These calculated values have been blurred a little, so none is exact

Within approximate HSE06, the Mn_Ga-S_N complex in wurtzite GaN is found to have a pair binding energy for a Fermi level at mid-gap of 0.71 eV. A V_O vacancy beside Sn on the Si site in α-quartz SiO2 was studied in approximate HSE06 (remark: the host may rearrange around Sn_Si–v_O(-2)), where its -1/-2 charge-state transition energy above the VBM equals 6.93 eV. Within approximate HSE06, the P_C substitutional defect in the first coordination shell of a single C vacancy in 4H-SiC is found to have a +3/+2 charge-state transition energy above the VBM of 0.76 eV. A N_S substitution paired with a vacant tungsten site in 2H-WS2 was studied in approximate HSE06, where its binding energy (positive if they attract) (N_S(-1) + v_W(0) → N_S–v_W(-1)) equals 0.06 eV.